{"compound": "YZnO", "space_group": "P4/nmm, no. 129", "method": "ML-r2SCAN meta-GGA", "interband ε2 (3 eV)": 4.75}
{"compound": "HfMg4Ga2PtAu2", "space_group": "R3m", "method": "ML-r2SCAN meta-GGA", "interband ε2 (3 eV)": 14.1}
{"compound": "La3Al2In3Au2", "space_group": "R3, no. 146", "method": "ML-r2SCAN meta-GGA", "interband ε2 (3 eV)": 12.4}
{"compound": "SCo6Ge3", "space_group": "R3, no. 146", "method": "ML-r2SCAN meta-GGA", "interband ε2 (3 eV)": 13.5}
{"compound": "TiMoRu6", "space_group": "R-3", "method": "ML-r2SCAN meta-GGA", "interband ε2 (3 eV)": 31.3}
{"compound": "Ti2MoMn", "space_group": "Fm-3m, no. 225", "method": "ML-r2SCAN meta-GGA", "interband ε2 (3 eV)": 20.5}
{"compound": "K4Au2Si5", "space_group": "P2/m, no. 10", "method": "ML-r2SCAN meta-GGA", "interband ε2 (3 eV)": 9.5}
{"compound": "MgLaB12", "space_group": "Im-3m, no. 229", "method": "ML-r2SCAN meta-GGA", "interband ε2 (3 eV)": 6.70}
{"compound": "PdGaAs", "space_group": "Pmn21, no. 31", "method": "ML-r2SCAN meta-GGA", "interband ε2 (3 eV)": 18.4}
{"compound": "Th5CdGe3Pt", "space_group": "P3m1, no. 156", "method": "ML-r2SCAN meta-GGA", "interband ε2 (3 eV)": 13.2}
{"compound": "La3Cu2Ga", "space_group": "P-3m1, no. 164", "method": "ML-r2SCAN meta-GGA", "interband ε2 (3 eV)": 9.6}
{"compound": "TbV2", "space_group": "Fd-3m", "method": "ML-r2SCAN meta-GGA", "interband ε2 (3 eV)": 15.5}
{"compound": "Ta4Zn6CuPt", "space_group": "P63/mmc, no. 194", "method": "ML-r2SCAN meta-GGA", "interband ε2 (3 eV)": 13.6}
{"compound": "CaAlGa", "space_group": "C2/m, no. 12", "method": "ML-r2SCAN meta-GGA", "interband ε2 (3 eV)": 18.7}
{"compound": "La2CoAl4Ge2", "space_group": "I4/mmm, no. 139", "method": "ML-r2SCAN meta-GGA", "interband ε2 (3 eV)": 17.2}
{"compound": "EuHfNiGa", "space_group": "R3m, no. 160", "method": "ML-r2SCAN meta-GGA", "interband ε2 (3 eV)": 11.0}